Machine-learning estimates, not calculations

Within ML-estimated HSE06, vacancy-mediated Mo_Ga (V_Ga partner), q = +1 in zinc-blende GaSb is found to have a migration barrier of 1.87 eV.
Within ML-HSE06, Mg migration by the vacancy mechanism in Si (space group Fd-3m) (diamond-cubic, on Si's site, paired with a vacancy of Si, charge +2) is found to have a diffusion barrier of 1.84 eV.
Within surrogate r2SCAN, Co(i)(0) in GaN (space group P63mc) (wurtzite) is found to have a long-range migration barrier of 0.7 eV.
Within estimated r2SCAN, substitutional C on the Si sublattice diffusing with a Si vacancy in C54 TiSi2 is found to have a migration barrier of 0.99 eV.
In_Zn with a neighbouring V_Zn carrying total charge -1 in ZnSe (zinc-blende) was studied in estimated r2SCAN, where its activation energy for migration equals 1.49 eV.
Within ML-predicted HSE06, S on interstitial sites in charge state -2 in GeO2 (α-quartz) is found to have a kinetic barrier to long-range diffusion of 0.54 eV.
Interstitial Ba atoms in the +2 charge state in Si3N4 (β-phase) was studied in ML-r2SCAN, where its migration enthalpy equals 0.18 eV.
Interstitially diffusing Ni carrying total charge +2 in GaP (space group F-43m) (zinc-blende) was studied in ML-HSE06, where its kinetic barrier to long-range diffusion equals 1.02 eV.
Within estimated HSE06, Bi(i) with charge +3 in Al2O3 (space group R-3c) (corundum) is found to have an activation energy for migration of 3.02 eV.
H migration by the vacancy mechanism in C (space group Fd-3m) (diamond-cubic, on C's site, paired with a vacancy of C, charge +1) was studied in ML-predicted r2SCAN, where its migration energy equals 4.12 eV.
Interstitial Sc atoms with charge +1 in monoclinic ZrO2 was studied in estimated HSE06, where its migration energy equals 2.25 eV.
The Ta interstitial with charge +5 in CaF2 (fluorite-type) was studied in estimated HSE06, where its migration energy equals 2.78 eV.
The Ta_B–V_B complex, q = +1 in BAs (zinc-blende) was studied in ML-estimated r2SCAN, where its diffusion barrier equals 4.18 eV.
Sn on interstitial sites in charge state 0 in In2O3 (space group Ia-3) (bixbyite) was studied in ML-estimated r2SCAN, where its migration energy equals 1.13 eV.
Within estimated HSE06, Cr interstitial in charge state +6 in polar orthorhombic HfO2 is found to have a migration barrier of 2.4 eV.
Co interstitial, q = +2 in MgO (rock-salt) was studied in ML-estimated r2SCAN, where its diffusion barrier equals 0.59 eV.